Output of a DFT surrogate for real and hypothetical materials (not simulated directly):

* Pt2SnSiSe2 in R3: ML-DFT-HSE06 clamped-ion polarisability 22.2 Å³ per formula unit
* GeTlCrO4 in Imma: ML-r2SCAN+U and HSE06 clamped-ion polarisability 12.4 Å³ per formula unit
* Mg7CaIr2O12 in R32: ML-PBEsol+U clamped-ion polarisability 32.3 Å³ per formula unit
* SrSnO2 in P21/c: ML-DFT-r2SCAN clamped-ion polarisability 10.0 Å³ per formula unit
* Be2GeON2 in I-4m2: ML-r2SCAN and r2SCAN+rVV10 clamped-ion polarisability 6.48 Å³ per formula unit
* C7H4Cu2N6 in R3: ML-r2SCAN+rVV10 and HSE06 clamped-ion polarisability 24.4 Å³ per formula unit
* KAcAg2S6 in P-1: ML-DFT-r2SCAN clamped-ion polarisability 33.8 Å³ per formula unit
* Cs4RbK3F8 in R-3m: ML-DFT-HSE06 clamped-ion polarisability 22.7 Å³ per formula unit
* SnMoF5 in C2/c: ML-DFT-HSE06 clamped-ion polarisability 10.3 Å³ per formula unit
* Zn4TeSe2S in I-42m: ML-DFT-r2SCAN clamped-ion polarisability 28.2 Å³ per formula unit
* La2MgO4 in I4/mmm: ML-DFT-HSE06 clamped-ion polarisability 11.5 Å³ per formula unit
* Sc2O2S in C2/m: ML-DFT-r2SCAN clamped-ion polarisability 10.3 Å³ per formula unit